Estimates, from a fitted model

Columns: ML-estimated energy gap [electron volts]; ML-estimated volume per atom [Å³]
BCF4H6N2.85Na0.15: 6.2 9.54
Zr0.4Ti0.6O2: 3.5 11.06
Fe1.8Sc0.2BP3O12 (space group P6_3/m): 3.5 11.63
In0.42Al0.58As: 1.7 24.6
Y1.88Lu0.12O3: 5.7 14.89
AgIn0.75Ga0.25Se2: 1.4 26.4
O6 Sc2 Sr3: 4.8 14.89
Br2 Cl5 Ga1 H3 N1: 3.3 23.0
Na3 S3 Sm1: 3.2 23.5
S3 Si1 Sr1: 4.0 23.8
Sr0.78Hg0.22FeO2: 1.7 13.86
Br1 Co1 O1: 2.5 17.68
Ag1 Cr1 Mg2 S4 (space group I-42m): 1.7 20.4
Na2.85K0.15ScF6: 8.9 13.53
Ga4 Se7 Sr1: 2.8 25.4
Er1 Pr1 Se3: 1.6 25.9